# Neural-network predictions for possibly hypothetical materials (not simulated directly)

amorphous aluminum strontium titanium oxide (Al0.74Sr0.16Ti0.1O1.47) by ML-r²SCAN (remark: a learned potential made the glass) → total dielectric constant (electronic + ionic) 10.1
La4Ru3 in I-43d, neutral La vacancy, La-rich by ML-r²SCAN → formation enthalpy 2.40 eV
a-KHfSiON (39.8 at.% K, 13.1 at.% Hf, 4 at.% Si, 21.6 at.% O and 21.6 at.% N) by ML-r2SCAN with HSE06's shift (remark: a learned potential made the glass; this method failed a lab check) → predicted Tauc gap 2.78 eV
monoclinic LaMnF7 in P21/c, #14 by ML-r2SCAN+U → electron band mass 18.0 m_e
triclinic KCr2F12 in P-1, #2 by ML-r²SCAN → predicted energy band gap 0.18 eV
Pb3SnSe4 in P4/mmm by ML-r2SCAN+rVV10 → G-modulus 30.3 GPa
tetragonal NaPb4LaSe6 in I41/amd, #141, temp. 300 K by ML-r2SCAN+rVV10 → lattice thermal conductivity κl in the absence of isotopic disorder 1.19 W m⁻¹ K⁻¹
RbScTe2 in P63/mmc, Rb vacancy, in the growth that favours it most by ML-r2SCAN with HSE06 band edges (remark: further charges may be stable) → formation energy for EF in the middle of the band gap -0.25 eV